Estimates for ideal, clean interfaces

We ran estimated r²SCAN+rVV10 on Pm-3m ScPt3(100) on R-3m CaCN2(01-12) (remark: this method failed a lab check: work of separation) and found that its work of separation is 1.05 J/m².
We ran estimated r²SCAN+rVV10 on orthorhombic HfTe5 (010) on rhombohedral SmSI (0001) (remark: this method failed a lab check: work of separation) and found that its work of separation is 0.17 J/m².
When cubic BeS (110) on cubic BaS (100) is calculated with estimated r²SCAN+rVV10, the work of separation is 0.4 J/m².
We ran estimated r²SCAN+rVV10 on tetragonal TiAl (101) on tetragonal MgF2 (100) (remark: this method failed a lab check: work of separation) and found that its work of separation is 0.5 J/m².
When Pnma Fe3C(110) on P-3m1 BaMg2P2(10-11) is calculated with estimated r²SCAN+rVV10 (remark: this method failed a lab check: work of separation), the work of separation is 1.41 J/m².
We ran estimated r²SCAN+rVV10 on P63/mmc Ru(0001) on P4/mmm NbIr(101) and found that its work of separation is 5.08 J/m².
When C2/m NbAs2(001) on P42/mnm IrO2(100) is calculated with estimated r²SCAN+rVV10, the work of separation is 4.09 J/m².
We ran estimated r²SCAN+rVV10 on Fm-3m ThN(100) on I41/a AgTcO4(001) (remark: this method failed a lab check: work of separation) and found that its work of separation is 4.44 J/m².